Surrogate-model predictions for real and hypothetical materials:

When interstitial sulfur in orthorhombic Sc2TeS2 (No. 71) (in the growth that favours it most) is calculated with ML-r2SCAN with HSE06 band edges (remark: further charges may be stable), the charge-state +2 formation energy (EF at the VB maximum) is 1.35 eV. We ran ML-r2SCAN+rVV10 with HSE06 band edges on tellurium on the magnesium site in tetragonal Mg2TeO (No. 115) (in the growth that favours it most) (remark: further charges may be stable) and found that its charge-state +2 formation energy (EF at the VB maximum) is 1.58 eV. When beryllium on the cadmium site in orthorhombic BeCd2Se3 (No. 44) (in the growth that favours it most) is calculated with ML-r2SCAN+rVV10 with HSE06 band edges (remark: further charges may be stable), the charge-state +2 formation energy (EF at the VB maximum) is 1.27 eV. We ran ML-r2SCAN+rVV10 with HSE06 band edges on Hg on Mg's site in MgCdHg2Te4 (I-42m) (in the growth that favours it most) (remark: further charges may be stable) and found that its charge-state +2 formation energy (EF at the VB maximum) is 0.49 eV. We ran ML-r2SCAN+rVV10 with HSE06 band edges on Sc on In's site in Ag2In2SeS3 (C2) (in the growth that favours it most) (remark: further charges may be stable) and found that its charge-state +2 formation energy (EF at the VB maximum) is 1.68 eV. We ran ML-r2SCAN+rVV10 with HSE06 band edges on bismuth on the lithium site in rhombohedral LiBiSeS (No. 160) (in the growth that favours it most) (remark: further charges may be stable) and found that its charge-state +2 formation energy (EF at the VB maximum) is -1.79 eV. When a selenium vacancy in monoclinic Mg2SiAu2Se4S (No. 8) (in the growth that favours it most) is calculated with ML-r2SCAN with HSE06 band edges (remark: further charges may be stable), the charge-state +2 formation energy (EF at the VB maximum) is 1.45 eV. When Cd on Zn's site in Zn2CdSe3 (Cc) (in the growth that favours it most) is calculated with ML-r2SCAN+rVV10 with HSE06 band edges (remark: further charges may be stable), the charge-state +2 formation energy (EF at the VB maximum) is 1.10 eV. We ran ML-r2SCAN with HSE06 band edges on a nickel vacancy in orthorhombic BeNi2O3 (No. 44) (in the growth that favours it most) (remark: further charges may be stable) and found that its charge-state +2 formation energy (EF at the VB maximum) is 2.45 eV. We ran ML-r2SCAN with HSE06 band edges on Ni on Ge's site in GeO2 (P3121) (in the growth that favours it most) (remark: further charges may be stable) and found that its charge-state +2 formation energy (EF at the VB maximum) is 0.94 eV. We ran ML-r2SCAN with HSE06 band edges on a beryllium vacancy in tetragonal BeSiSb2 (No. 122) (in the growth that favours it most) (remark: further charges may be stable) and found that its charge-state +2 formation energy (EF at the VB maximum) is 2.58 eV. When interstitial O in Ca3W2O9 (C2/c) (in the growth that favours it most) is calculated with ML-r2SCAN with HSE06 band edges (remark: further charges may be stable), the charge-state +2 formation energy (EF at the VB maximum) is 0.00 eV.